However they are worded, all statements below give machine-learned estimates of the named method's results, not calculations or measurements. Some random noise has been added.

With the ML-hybrid DFT (HSE06) functional, the complex binding energy for neutral pair from neutral constituents (energy released on pairing) for the Be-Si pair (Be_B–Si_N) in c-BN works out to 2.3 eV.
Result for CuPd(110) bonded to bixbyite-type In2O3(110) with nitrogen at a coverage of 1/2 ML in between (remark: this method failed a lab check: a work of adhesion's change between two substrates), ML-r2SCAN+rVV10 level, work of separation after relaxation: 0.5 J/m2.
For the work of separation after relaxation for the In(101)/Ta-terminated TaB2(0001) junction incorporating fluorine at an areal density of 13.5 nm^-2 (remark: not checked against measurements), the ML-DFT (r2SCAN) value is 0.2 J/m2.
Within ML-DFT (r2SCAN), the segregation energy (minimum dopant energy over interface sites minus its energy within the semiconductor) for the Au_i defect where Mo3Ge meets Ge(100) (remark: an idealized interface) comes to -2.8 eV.
Note on Pd on Ti's site next to interstitial Al in rutile TiO2 (P42/mnm): binding energy Eb (neutral defects, energy cost of separating the pair) with ML-hybrid DFT (HSE06) is about 3.40 eV.
The value we adopt for the ML-DFT (r2SCAN) relaxed separation work of an interface holding 12.6 chlorine atoms per square nanometre between CuZn(110) and Ni2B(101) (remark: not checked against measurements) is about 1.30 J/m2.
Note on Cl on Si's site next to Nb on Si's site in diamond cubic Si (Fd-3m): binding energy E_b (neutral pair from neutral constituents, positive if bound) with ML-hybrid DFT (HSE06) is 2.3 eV.
